Surrogate-model predictions

formula	space group	system	functional	result
monoclinic Ga2O3	-	rhenium–lithium defect pair (Re_Ga–Li_i)	surrogate HSE06	association energy (Re_Ga (q = 0) + Li_i (q = +1) -> (Re_Ga-Li_i) (q = +1), positive if bound) 0.1 eV
monoclinic HfO2	P21/c, no. 14	lithium–nitrogen defect pair (Li_Hf–N_O)	ML-predicted HSE06	association energy (neutral pair from neutral constituents, positive if bound) 4.09 eV
hexagonal GaN	-	indium–tungsten defect pair (In_Ga–W_Ga)	ML-estimated HSE06	association energy (In_Ga (q = 0) + W_Ga (q = 0) -> (In_Ga-W_Ga) (q = 0), positive if bound) 0.05 eV
2H-AlN	-	sulfur–lithium defect pair (S_N–Li_i)	ML-predicted HSE06	association energy (S_N (q = +1) + Li_i (q = +1) -> (S_N-Li_i) (q = +2), positive if bound) -0.5 eV
β-CSi	-	aluminum–beryllium defect pair (Al_Si–Be_Si)	ML-estimated HSE06	association energy (neutral pair from neutral constituents, positive if bound) 0.19 eV
diamond cubic Si	-	platinum–chlorine defect pair (Pt_Si–Cl_i)	ML-predicted HSE06	association energy (Pt_Si (q = -1) + Cl_i (q = +1) -> (Pt_Si-Cl_i) (q = 0), positive if bound) 1.23 eV
monoclinic ordered Hf0.5Zr0.5O2	Pc, no. 7	gallium–lanthanum defect pair (Ga_Hf–La_Zr), atomically ordered alloy	estimated HSE06	association energy (Ga_Hf (q = +1) + La_Zr (q = 0) -> (Ga_Hf-La_Zr) (q = +1), positive if bound) 1.31 eV
monoclinic O2Zr	-	silver–germanium defect pair (Ag_Zr–Ge_Zr)	ML-predicted HSE06	association energy (Fermi level at the host's own trapped hole's level, positive if bound) 0.28 eV